| Compound | Space group | Functional | Electron polaron binding energy [meV] |
|---|---|---|---|
| Ca3Y2ZnO6 | Cm | ML-r2SCAN | 155 |
| RuP2 | Cmce, No. 64 | ML-r2SCAN | 11 |
| Na2Mn2S3 | C2/c | ML-r2SCAN | 118 |
| LiBa2ClO6 | Cc | ML-r2SCAN | 188 |
| Cs3Be8Zn4Sb3O21 | P4mm, No. 99 | ML-r2SCAN | 129 |
| Sr6Ca3Sb2Se7S4 | P3, No. 143 | ML-r²SCAN+rVV10 and r²SCAN | 41 |
| ErBi2O4Br | P4/mmm | ML-r2SCAN | 62 |
| Ba5Li5Y5Se9S6 | Cmcm, No. 63 | ML-r²SCAN+rVV10 and r²SCAN | 64 |
| AgIn15Se16S8 | P1, No. 1 | ML-r2SCAN | 22 |
| Ho2O2(SO4) | C2/c, No. 15 | ML-r2SCAN | 206 |
| CuInW2O8 | C2/c | ML-r2SCAN | 98 |
| Ag2ZnO4 | Fddd | ML-r2SCAN | 32 |
| C12H10O2S2 | P21/c | ML-r²SCAN+rVV10 and r²SCAN | 85 |
| Al2InAs2P | P21/c, No. 14 | ML-r2SCAN | 13 |
| Sr3BiGaO6 | P21/c, No. 14 | ML-r2SCAN | 173 |
| Li2BeF4 | P21/c | ML-r2SCAN | 290 |
| Na4ZnSbAs | Ibam, No. 72 | ML-r²SCAN+rVV10 and r²SCAN | 21 |
| GaSnSbO6 | P-31c | ML-r2SCAN | 76 |
| Y2Tl2O2TeSe | P4mm, No. 99 | ML-r2SCAN | 40 |
| LiSbF6 | R-3, No. 148 | ML-r2SCAN | 260 |
| Ba3LaInTe6 | R-3c, No. 167 | ML-r²SCAN+rVV10 and r²SCAN | 24 |
| BaSr2Np2ScO12 | P-1 | ML-r²SCAN+rVV10 and r²SCAN | 275 |
| Ba2TaSbO6 | P-1, No. 2 | ML-r2SCAN | 154 |
| GeNCl | Cmc21, No. 36 | ML-r²SCAN+rVV10 and r²SCAN | 60 |
| KLiN2H4S2O6 | P-1, No. 2 | ML-r2SCAN | 166 |
| CaInO(YO3) | Ccc2, No. 37 | ML-r2SCAN | 123 |
| MgHf2O5 | Cmcm | ML-r2SCAN | 173 |
| BaC2 | I4/mmm, No. 139 | ML-r2SCAN | 101 |
| MgGaAlSe4 | P4/nbm, No. 125 | ML-r²SCAN+rVV10 and r²SCAN | 22 |
| K2BaSn3Br4F12 | Imm2, No. 44 | ML-r2SCAN | 131 |
| Ba4SbPO | I4mm | ML-r²SCAN+rVV10 and r²SCAN | 30 |
| Bi2ZnO4 | C2/m, No. 12 | ML-r2SCAN | 97 |